| crystal | symmetry | system | functional | remark | defect formation energy E^f for a mid-gap Fermi level [eV] |
|---|---|---|---|---|---|
| BeAs | Pbca | As vacancy, in the growth that favours it most | ML-r2SCAN with HSE06 band edges | further charges may be stable | 2.67 |
| BaBi2B4O10 | P21/c | La on Ba's site, in the growth that favours it most | ML-r2SCAN with HSE06 band edges | further charges may be stable | 0.19 |
| monoclinic Sr₆Y₂Al₄O₁₅ | C2 | Mn incorporated on the Al sublattice, optimal growth conditions for forming the defect | ML-r2SCAN with HSE06 band edges | further charges may be stable | 0.75 |
| tetragonal Hg₃CdS₄ | I-42m | Zn incorporated on the Hg sublattice, optimal growth conditions for forming the defect | ML-r2SCAN+rVV10 with HSE06 band edges | further charges may be stable | 0.01 |